Estimates from a network trained on simulations for real and hypothetical materials (not simulated directly):

ML-HSE06 + spin-orbit coupling gives Al0.3125Ga0.6875As0.625P0.375/GaP0.8125Sb0.1875 on In0.5625Ga0.4375P(001) (remark: this method failed a lab check) a VBM of Al₀.₃₁₂₅Ga₀.₆₈₇₅As₀.₆₂₅P₀.₃₇₅ relative to GaP₀.₈₁₂₅Sb₀.₁₈₇₅ of -0.28 eV. ML-r2SCAN+rVV10 gives 2L-SbCl₃ (remark: this method failed a lab check) a reversible work of separation per unit interface area of 0.200 J m⁻².